crystal & symmetry & theory & valence band maximum below the vacuum level [eV] \\
\hline
hexagonal H₇LiMg₂Ru(101̄2) surface & P6₃/mmc & ML-r²SCAN & 5.22 \\
monoclinic Ba₂SiTe₄(101̄) surface & P2₁/m & ML-r²SCAN+rVV10 & 4.15 \\
orthorhombic CuRbS₄(001) surface & P2₁2₁2₁ & ML-r²SCAN+rVV10 & 3.99 \\
tetragonal AsCeRbSe₄(001) surface & P4/nbm & ML-r²SCAN & 3.42 \\